Estimates from a network trained on simulations for real and hypothetical materials (not calculations).

With ML-r²SCAN+rVV10, we obtain for a body-centered tetragonal In (110)/rhombohedral BaGeF6 (10-10) stack (remark: this method failed a lab check) an interfacial work of separation of 0.22 J m⁻².

With ML-r²SCAN+rVV10, we obtain for an orthorhombic ScSi (111)/half-Heusler YNiSb (110) stack (remark: this method failed a lab check) an interfacial work of separation of 1.96 J m⁻².

Calculations on an orthorhombic Nb2B3 (111)/fcc Au (100) stack, coincidence cell 2 with ML-r²SCAN+rVV10 (remark: this method failed a lab check) yield an interfacial work of separation of 2.90 J m⁻².

With ML-r²SCAN+rVV10, we obtain for an orthorhombic KAs (001)/monoclinic Al2O3 (100) stack (remark: this method failed a lab check) an interfacial work of separation of 0.31 J m⁻².

Calculations on a cubic FeRh (100)/bcc V (100) stack with ML-r²SCAN+rVV10 (remark: this method failed a lab check) yield an interfacial work of separation of 5.71 J m⁻².

With ML-r²SCAN+rVV10, we obtain for a rhombohedral Ni3Se2 (11-20)/rhombohedral GaF3 (10-14) stack (remark: this method failed a lab check) an interfacial work of separation of 0.90 J m⁻².

With ML-r²SCAN+rVV10, we obtain for a monoclinic AlGa3N4 (010) [wurtzite (11-20)]/anti-ThCr2Si2-type La2BiO2 (103) stack (remark: this method failed a lab check) an interfacial work of separation of 1.41 J m⁻².

Calculations on a cubic CdTe (110)/chalcopyrite AgAlTe2 (101) stack with ML-r²SCAN+rVV10 (remark: this method failed a lab check) yield an interfacial work of separation of 0.40 J m⁻².

With ML-r²SCAN+rVV10, we obtain for a cubic InAs (100)/hexagonal GaN (11-20) stack (remark: this method failed a lab check) an interfacial work of separation of 1.25 J m⁻².

With ML-r²SCAN+rVV10, we obtain for a fcc Pd (111)/TaN (10-10) [P-6m2] stack (remark: this method failed a lab check) an interfacial work of separation of 2.61 J m⁻².

With ML-r²SCAN+rVV10, we obtain for a hexagonal CdS (11-20)/cubic ScAl3 (111) stack (remark: this method failed a lab check) an interfacial work of separation of 1.18 J m⁻².

With ML-r²SCAN+rVV10, we obtain for an orthorhombic Ca2SnO4 (010)/rhombohedral NaRhO2 (10-14) stack (remark: this method failed a lab check) an interfacial work of separation of 1.55 J m⁻².

With ML-r²SCAN+rVV10, we obtain for Cmc21 Al4CO4(110) on P21/m ZrTe3(001), fit 2 (remark: this method failed a lab check) an interfacial work of separation of 0.27 J m⁻².

Calculations on a hexagonal NbN (10-10)/orthorhombic SiS2 (010) stack with ML-r²SCAN+rVV10 (remark: this method failed a lab check) yield an interfacial work of separation of 0.25 J m⁻².

With ML-r²SCAN+rVV10, we obtain for a NiAs-type RhTe (10-10)/tetragonal CuInS2 (110) stack (remark: this method failed a lab check) an interfacial work of separation of 0.57 J m⁻².

Calculations on P63mc CdS(11-20) on Pnma SrTa2O6(101) with ML-r²SCAN+rVV10 (remark: this method failed a lab check) yield an interfacial work of separation of 0.62 J m⁻².